# ML estimates (not calculations)

At the ML-r²SCAN+rVV10 with HSE06 band edges level, the MoSe₂ monolayer/Zn(10-10) interface (remark: this method failed a lab check) shows an electron barrier height of 0.71 eV.
At the ML-r²SCAN+rVV10 with HSE06 band edges level, the ZrS₃ monolayer/Sb(01-12) interface (remark: this method failed a lab check) shows an electron barrier height of 0.12 eV.
According to ML-r²SCAN+rVV10 with HSE06 band edges, the WSSe monolayer (Se side down)/Ru(10-10) interface (remark: this method failed a lab check) has an electron barrier height of 1.00 eV.
At the ML-r²SCAN+rVV10 with HSE06 band edges level, the SnS monolayer/TiN(100) interface (remark: this method failed a lab check) shows an electron barrier height of 0.27 eV.
According to ML-r²SCAN+rVV10 with HSE06 band edges, the HfSe₂ monolayer/Ru(10-11) interface (remark: this method failed a lab check) has an electron barrier height of 0.29 eV.
At the ML-r²SCAN+rVV10 with HSE06 band edges level, the Sb₂Te₃ monolayer/Ag(110) interface (remark: this method failed a lab check) shows an electron barrier height of -0.32 eV.
According to ML-r²SCAN+rVV10 with HSE06 band edges, the GeSe monolayer/Ni(100) interface (remark: this method failed a lab check) has an electron barrier height of 0.80 eV.
According to ML-r²SCAN+rVV10 with HSE06 band edges, the ZrSe₂ monolayer/Rh(111) interface (remark: this method failed a lab check) has an electron barrier height of 0.41 eV.
At the ML-r²SCAN+rVV10 with HSE06 band edges level, monolayer HfSe2 on Cu(100) (remark: this method failed a lab check) shows an electron barrier height of 0.20 eV.
At the ML-r²SCAN+rVV10 with HSE06 band edges level, the α-In₂Se₃ monolayer (tetrahedral In down)/Y(0001) interface (remark: this method failed a lab check) shows an electron barrier height of 0.39 eV.
At the ML-r²SCAN+rVV10 with HSE06 band edges level, the MoSSe monolayer (S side down)/Ni(110) interface (remark: this method failed a lab check) shows an electron barrier height of 0.65 eV.
At the ML-r²SCAN+rVV10 with HSE06 band edges level, the phosphorene monolayer/Fe(110) interface (remark: this method failed a lab check) shows an electron barrier height of 0.60 eV.
At the ML-r²SCAN+rVV10 with HSE06 band edges level, the WSi₂N₄ monolayer/Zn(10-10) interface (remark: this method failed a lab check) shows an electron barrier height of 1.17 eV.
According to ML-r²SCAN+rVV10 with HSE06 band edges, the arsenene monolayer/PdBi₂ interface (remark: this method failed a lab check) has an electron barrier height of 0.50 eV.
At the ML-r²SCAN+rVV10 with HSE06 band edges level, the GaS monolayer/Pd(100) interface (remark: this method failed a lab check) shows an electron barrier height of 1.15 eV.
According to ML-r²SCAN+rVV10 with HSE06 band edges, the HfS₂ monolayer/CuZn(110) interface (remark: this method failed a lab check) has an electron barrier height of 0.28 eV.